Task: estimate the ML-HSE06+SOC result for AlAs0.375Sb0.625/In0.1875Al0.8125As0.75Sb0.25 on InP(001) (remark: this method failed a lab check).
Answer: conduction band step from the first layer to the second layer -0.02 eV

Task: estimate the ML-HSE06+SOC result for the AlGaAs (Al content 87.5%)/In0.1875Ga0.8125As0.8125P0.1875 heterojunction, (001) orientation, at the in-plane lattice constant of In0.125Ga0.875As (remark: this method failed a lab check).
Answer: conduction band step from the first layer to the second layer -0.32 eV

Task: estimate the ML-HSE06+SOC result for the InGaAs (In content 50%)/Al0.9375Ga0.0625As0.5625Sb0.4375 heterojunction, (110) orientation, at the in-plane lattice constant of InP (remark: this method failed a lab check).
Answer: conduction band step from the first layer to the second layer 0.87 eV

Task: estimate the ML-HSE06+SOC result for the aluminum phosphide/Hg0.125Zn0.875S0.875Se0.125 heterojunction, (001) orientation, at the in-plane lattice constant of GaP (remark: this method failed a lab check).
Answer: conduction band step from the first layer to the second layer 0.15 eV

Task: estimate the ML-HSE06+SOC result for the CdMgS (Cd content 56.25%)/MgSSe (Se content 18.75%) heterojunction, (001) orientation, at the in-plane lattice constant of CdSe (remark: this method failed a lab check).
Answer: conduction band step from the first layer to the second layer 0.81 eV

Task: estimate the ML-HSE06+SOC result for Ge0.875Sn0.125/Si0.34375Ge0.5625Sn0.09375 on Si0.59Ge0.41(001) (remark: this method failed a lab check).
Answer: conduction band step from the first layer to the second layer -0.05 eV

Task: estimate the ML-HSE06+SOC result for the indium phosphide/Hg0.25Cd0.75S0.875Te0.125 heterojunction, (110) orientation, at the in-plane lattice constant of Al0.1875Ga0.8125Sb (remark: this method failed a lab check).
Answer: conduction band step from the first layer to the second layer -0.18 eV

Q: What does ML-HSE06+SOC give for In0.6875Al0.3125P/ZnSe0.6875Te0.3125 on InP(110) (remark: this method failed a lab check)?
A: The conduction band step from the first layer to the second layer is -0.01 eV.